# Surrogate-model predictions for possibly hypothetical materials

Zr14Ti2Ge7AsC2N14 in P1 / ML-HSE06 / estimated band gap 0.0 eV